ML-r2SCAN+rVV10 with HSE06 band edges gives 1L ZrNCl in contact with ZrSiSe (remark: this method failed a lab check) an n-SBH of 0.37 eV.
ML-DFT (r2SCAN) predicts that a (100) slab of TiPd (space group No. 123) has a vacuum work function of 4.17 eV.
ML-r2SCAN+rVV10 predicts that amorphous Si76Ti12Al12 oxide (remark: a learned potential made the glass) has a modulus of elasticity of 67 GPa.
ML-DFT (r2SCAN) gives Ca6CdCu3Br6O7 (space group No. 2) (remark: without LO-TO splitting) a highest phonon wavenumber at q = 0 (without LO–TO splitting) of 615 cm^-1.
ML-DFT (r2SCAN) gives Sr5Mo2C7 (space group No. 2) (remark: without LO-TO splitting) a highest phonon wavenumber at q = 0 (without LO–TO splitting) of 1324 cm^-1.
ML-DFT (r2SCAN) gives K10Ca3Th2Au3S3F21 (space group P3m1) a total (electronic + ionic) dielectric constant of 8.8.
ML-r2SCAN+rVV10 predicts that a pair of Ge_Se and Se_Ge antisite defects in GeSe (space group No. 62) (charge: 0) has a formation energy of a close antisite pair of 2.50 eV.
ML-r2SCAN+rVV10 gives monolayer MoS2 on Cu(100) a rigid work of separation of 1.12 J m⁻².
ML-r2SCAN+rVV10 gives BaNa7Th40As24 (space group No. 6) a bulk modulus K of 68 GPa.
ML-r2SCAN with HSE06 band edges gives a Ti_Nb center in Cu3NbS4 (space group No. 215) (Δμ at the growth limit of lowest defect ΔHf) (remark: further charges may be stable) a formation energy for EF in the middle of the band gap of -0.25 eV.
ML-r2SCAN+rVV10 predicts that IrO2(100) (P4_2/mnm)/CaMoO4(001) (I4_1/a) (remark: this method failed a lab check) has a W_sep of 1.45 J m⁻².
ML-DFT (r2SCAN) gives SiNiGeRh (space group No. 6) an average linear thermal expansion coefficient at 300 K of 10.0 ppm/K.
ML-HSE06 + SOC predicts that an In0.5Al0.0625Ga0.4375As/InP heterostructure (substrate: GaAs0.1875Sb0.8125(001)) (remark: this method failed a lab check) has a conduction band discontinuity ΔEc (positive if higher in InP) of 0.30 eV.
ML-r2SCAN with HSE06 band edges predicts that a P_S center in nowackiite (Cu6Zn3As4S12) (Δμ at the growth limit of lowest defect ΔHf) (remark: further charges may be stable) has a formation energy for EF in the middle of the band gap of 0.85 eV.
ML-r2SCAN+rVV10 gives the (211) surface of BaCaO3 (space group Pnma) an ionization potential of 3.95 eV.
ML-r2SCAN+rVV10 with HSE06 band edges gives LaSb5O12(10-11) (R-3m) deposited on Ca5P3O12F(0001) (P6_3/m) a valence band discontinuity ΔEv (positive if higher in LaSb5O12) of 0.22 eV.
ML-DFT (r2SCAN) predicts that Sm3Mn4Ga7Se6S13 (space group No. 9) (remark: without LO-TO splitting) has a highest phonon wavenumber at q = 0 (without LO–TO splitting) of 371 cm^-1.
ML-DD-RSH-CAM gives an In_Sr center in Sr(SCN)2 (space group No. 15) (remark: further charges may be stable) a (0/1−) CTL above the VBM of 3.30 eV.
ML-DFT (r2SCAN) gives La4Sc2Zn3Co4Si9Rh8 (space group No. 8) a modulus of rigidity (G) of 65 GPa.
an ML model of a dielectric-dependent hybrid + SOC gives a PbSnO3/Sr0.5Pb0.5SnO3 heterostructure (substrate: LaScO3(001)) (remark: this method failed a lab check) a conduction band discontinuity ΔEc (positive if higher in Sr0.5Pb0.5SnO3) of 0.15 eV.
an ML model of a dielectric-dependent hybrid + SOC gives a β-Sc0.75Lu0.25GaO3/β-Al1.5In0.5O3 heterostructure (substrate: β-Al1.25In0.25Ga0.5O3(010)) (remark: this method failed a lab check) a conduction band discontinuity ΔEc (positive if higher in β-Al1.5In0.5O3) of -0.26 eV.
ML-r2SCAN+rVV10 predicts that two-layer YLiAs2Se6 (remark: this method failed a lab check) has a work of separation W_sep of 0.252 J m⁻².
ML-DFT (r2SCAN) predicts that Y2CdAs2S6 (space group No. 9) has a predicted VBM–CBM gap of 1.78 eV.
ML-HSE06 + SOC predicts that a Ge/Al0.5Ga0.5As heterostructure (substrate: GaAs(001)) (remark: this method failed a lab check) has a conduction band discontinuity ΔEc (positive if higher in Al0.5Ga0.5As) of 0.29 eV.